Estimates, from a fitted model

Each compound, then its ML-estimated Debye temperature [K]
TiGe₀.₉₄Al₀.₀₆Ni₂ | 310
HoIn₂Ru intermetallic (Fm-3m) | 230
NiPTe | 310
ReGeCo | 350
Eu₃Sc₈ intermetallic | 230
indium gallium phosphide In₀.₆₃Ga₀.₃₇P | 340
ErPdNi4 | 350
Mn3MoN | 470